an ML model of the study of adsorption in HSE06 (starting from r²SCAN's structures) predicts that the (11-20) surface of Mn2Mg (P-3m1) has an E_ad of O using HSE06 of -1.78 eV.
an ML model of the study of adsorption in HSE06 (starting from r²SCAN's structures) gives the (11-20) C1 N1 S1 Zr3 surface (P-3m1) an E_ad of N using HSE06 of -1.32 eV.